Estimated by a model fitted to DFT

Task: estimate the surrogate r²SCAN+rVV10 result for Pm-3m NdCd(100) on P-4m2 Ga2AsP(001) [zincblende (100)] (remark: this method failed a lab check: work of separation).
Answer: interface separation energy 2.9 J/m^2

Task: estimate the surrogate r²SCAN+rVV10 result for a tetragonal Nb₃B₂(110)/hexagonal chromium aluminum carbide (0001) junction.
Answer: interface separation energy 5.2 J/m^2

Q: What does surrogate r²SCAN+rVV10 give for F-43m GaP(110) on Fd-3m CoAl2O4(100)?
A: The interface separation energy is 2.1 J/m^2.

Q: What does surrogate r²SCAN+rVV10 give for a rhombohedral indium monoselenide (0001)/orthorhombic Ba₂ZnBi₂(110) junction?
A: The interface separation energy is 0.4 J/m^2.

Q: What does surrogate r²SCAN+rVV10 give for a delafossite PtCoO₂(0001)/C11b TaNi₂(001) junction?
A: The interface separation energy is 5.8 J/m^2.

Task: estimate the surrogate r²SCAN+rVV10 result for a cubic HoTl(100)/cubic boron arsenide (110) junction (remark: this method failed a lab check: work of separation).
Answer: interface separation energy 2.6 J/m^2

Q: What does surrogate r²SCAN+rVV10 give for a tetragonal PaAs₂(001)/rhombohedral RbTmS₂(10-11) junction (remark: this method failed a lab check: work of separation)?
A: The interface separation energy is 0.5 J/m^2.

Q: What does surrogate r²SCAN+rVV10 give for Fd-3m Bi2Ir2O7(110) on Fm-3m Rb2PtCl6(110) (remark: this method failed a lab check: work of separation)?
A: The interface separation energy is 0.8 J/m^2.